Estimated by a model fitted to DFT

carbon [Fd3̄m], ruthenium hopping between interstitial positions, diamond-cubic, 1+ charge state; ML-estimated HSE06; migration barrier 2.06 eV
ZnTe [F-43m], W migration by the interstitial mechanism, zinc-blende, charge +3; ML-HSE06; migration barrier 1.47 eV
sapphire (aluminium oxide), yttrium-on-aluminum substitution next to a potassium interstitial; estimated HSE06; binding energy of the complex for Fermi level in the middle of the gap (positive means attraction) 0.17 eV
C-type scandium(III) oxide, niobium-on-scandium substitution next to a beryllium interstitial; ML-predicted HSE06 (remark: shallow levels aren't counted); charge-state transition level (2+/0) referenced to the VBM 4.53 eV
HfZrO4 [Pc], Ga on Hf's site next to Ta on Zr's site, an ordered alloy; ML-estimated HSE06 (remark: shallow levels aren't counted); charge-state transition level (2-/3-) referenced to the VBM 5.34 eV
rutile (titania), nitrogen-on-oxygen substitution next to a tellurium-on-oxygen substitution; ML-HSE06 (remark: shallow levels aren't counted); charge-state transition level (5+/4+) under the CBM 1.83 eV
fluorite calcium difluoride, tantalum-on-calcium substitution next to a calcium vacancy; ML-predicted HSE06; binding energy of the complex for Fermi level in the middle of the gap (positive means attraction) 2.01 eV
4H-SiC [P63mc], B on C's site next to interstitial Be; ML-predicted HSE06; binding energy of the complex for neutral defects (positive means attraction) 2.33 eV
In2O3 [Ia-3], Ba migration by the interstitial mechanism, bixbyite, charge +2; estimated r2SCAN; migration barrier 1.93 eV
aluminium arsenide, phosphorus-on-arsenic substitution next to a chromium interstitial; surrogate HSE06 (remark: shallow levels aren't counted); charge-state transition level (+/0) referenced to the VBM 1.36 eV
diamond-cubic Ge [Fd-3m], Ga on Ge's site next to interstitial C; surrogate HSE06; binding energy of the complex for Fermi level at the valence band maximum (positive means attraction) 0.81 eV
diamond cubic Si [Fd-3m], Au on Si's site next to interstitial Co; ML-estimated HSE06; binding energy of the complex for Fermi level in the middle of the gap (positive means attraction) 0.93 eV
GaAs [F-43m], Sc migration by the interstitial mechanism, zinc-blende, charge +3; ML-HSE06; migration barrier 1.51 eV
low quartz (silicon dioxide), iodine-on-oxygen substitution next to a phosphorus-on-oxygen substitution; ML-predicted HSE06; binding energy of the complex for Fermi level at the conduction band minimum (positive means attraction) 0.89 eV
zinc(II) oxide, chlorine-on-oxygen substitution next to a magnesium-on-zinc substitution; ML-HSE06; binding energy of the complex for neutral defects (positive means attraction) -0.11 eV
HfO2 [Pca21], Te on O's site next to Zr on Hf's site; ML-predicted HSE06 (remark: shallow levels aren't counted); charge-state transition level (6+/4+) referenced to the VBM 0.79 eV
h-boron nitride [P6₃/mmc], niobium-on-boron substitution next to an oxygen-on-nitrogen substitution; estimated HSE06; binding energy of the complex for Nb_{B}⁰ + O_{N}⁰ -> (Nb_{B}–O_{N})⁰ (positive means attraction) 2.75 eV
indium gallium zinc oxide [P2/m], antimony-on-zinc substitution next to antisite zinc on the gallium sublattice, alloy with ordered site occupancy; ML-estimated HSE06; binding energy of the complex for neutral defects (positive means attraction) 2.86 eV
gallium(III) nitride, diffusion of nitrogen-site chlorine via nitrogen vacancies, 3+ charge state; ML-estimated r2SCAN; migration barrier 3.86 eV
rutile germanium oxide [P4₂/mnm], calcium-on-germanium substitution next to a chlorine-on-oxygen substitution; ML-predicted HSE06; binding energy of the complex for Ca_{Ge}⁻ + Cl_{O}⁺ -> (Ca_{Ge}–Cl_{O})⁰ (positive means attraction) 0.99 eV
monoclinic ZrO2 [P21/c], Zn on Zr's site next to interstitial Mn; surrogate HSE06; binding energy of the complex for neutral defects (positive means attraction) 5.65 eV
cubic yttrium(III) oxide, calcium-on-yttrium substitution next to a titanium-on-yttrium substitution; surrogate HSE06 (remark: shallow levels aren't counted); charge-state transition level (0/-) under the CBM 1.6 eV
rutile SnO2 [P42/mnm], Ca on Sn's site next to Cl on O's site; ML-estimated HSE06 (remark: shallow levels aren't counted); charge-state transition level (+/0) referenced to the VBM 0.69 eV
zinc-blende ZnS, magnesium-on-zinc substitution next to a sulfur vacancy; ML-HSE06; binding energy of the complex for Mg_{Zn}⁰ + V_{S}⁰ -> (Mg_{Zn}–V_{S})⁰ (positive means attraction) 0.3 eV